Estimates for ideal, clean interfaces

Pm-3m RuAl(100) on R-3c Ni3C(11-23) by surrogate r2SCAN+rVV10 => work of separation 4.77 J/m²
film of GaF3(01-12) on ZnO2H2(001) by surrogate r2SCAN+rVV10 => work of separation 1.8 J/m²
film of RuAl(100) on Ti2AlC(0001) by surrogate r2SCAN+rVV10 => work of separation 5.79 J/m²
film of PtAl(100) on Al(111) by surrogate r2SCAN+rVV10 => work of separation 2.62 J/m²